Values estimated by a neural network for known or invented materials (not calculations)

TaFeO4 (I41/amd) by ML-PBE0 => high-frequency dielectric constant 5.3
VNi2 on BAs(001) by ML-r²SCAN with HSE06 band edges (remark: this method failed a lab check) => barrier height ΦBn 1.3 eV
amorphous germanium-arsenic-antimony-tellurium-selenium (17 at.% Ge, 22 at.% As, 21 at.% Sb, 32 at.% Te and 8 at.% Se) by an ML model of a learned potential => density 5.4 g cm⁻³
La3GaO6 (Cmc21), Zn on Ga's site by ML-HSE06 (remark: further charges may be stable) => acceptor ionization energy (0/-) 0.9 eV
a-In-Hf-Zr-O (cation ratio In:Hf:Zr = 72:18:10) by ML-r²SCAN+rVV10 (remark: a learned potential made the glass) => density 7.2 g cm⁻³
Sr2CdSnSe4 (R-3m) by ML-r²SCAN+rVV10 => hole effective mass mh* 0.6 m_0
Rh2CoTi (I4/mmm), V_Rh migration, path: the easiest by ML-r²SCAN on a learned potential's paths => migration barrier Em 1.7 eV
Ca3AlIn4NiRh3Br24 (P-1), at 300 K by ML-r²SCAN+U+rVV10 => lattice thermal conductivity κl in the absence of isotopic disorder 0.4 W m-1 K-1
a-Zr-La-Al-O (cation ratio Zr:La:Al = 43:41:16) by ML-r2SCAN (remark: a learned potential made the glass) => static dielectric constant 22
GeO2 (P21/c), Al on Ge's site by ML-HSE06 (remark: further charges may be stable) => acceptor ionization energy (0/-) 0.7 eV
a-Si-Al-Sc-O (cation ratio Si:Al:Sc = 70:15:15) by ML-HSE06 (remark: a learned potential made the glass) => predicted band gap including tail states 5.7 eV
ThBiSb (I4/mmm), (114)-oriented surface by ML-RPBE => Ead of H using RPBE -0.2 eV
CoLa (Pm-3m), (210)-oriented surface by ML-PBEsol => electron work function 2.8 eV
NaSm4Y2CuS10 (C2/m) by ML-r2SCAN => average LTC at room temperature excluding isotope scattering, from r2SCAN Boltzmann transport calculations 1.7 W m-1 K-1
TiAl3 (Pm-3m) by ML-PBEsol+SOC => electrical resistivity at 300 K 10 micro-ohm cm
amorphous La64Al36 oxynitride with 10% N by ML-r²SCAN with HSE06's shift (remark: a learned potential made the glass; this method failed a lab check) => predicted optical band gap Eg from the Tauc plot 4.1 eV
Pb(001) on wurtzite-structured BeO(10−10) by ML-r²SCAN+rVV10 (remark: this method failed a lab check) => ideal work of separation 0.3 J/m2
Na4As3 (Cmcm) by ML-r2SCAN => predicted bandgap energy 0.0 eV
YCoNi (Imma), (103) surface by ML-r2SCAN => electron work function 3.4 eV
NaNi2FeO4 (Pmn21) by ML-r²SCAN+U => bulk elastic modulus 134 GPa
In0.6875Al0.125Ga0.1875As/In0.0625Al0.1875Ga0.75As on GaAs(001) by ML-HSE06+SOC (remark: this method failed a lab check) => conduction band offset of In0.0625Al0.1875Ga0.75As with respect to In0.6875Al0.125Ga0.1875As 0.4 eV
Fe4Ir (I4/m), (130)-oriented surface by ML-r2SCAN => surface energy 2.7 J/m2
I4/mcm CuAl2(110) on Fm-3m Ba2MgWO6(100) by ML-r²SCAN+rVV10 (remark: this method failed a lab check) => ideal work of separation 1.7 J/m2
Na3CaTi3Cu5Se12 (P2_1) by ML-DD-r²SCANH with spin-orbit coupling => predicted bandgap energy 1.9 eV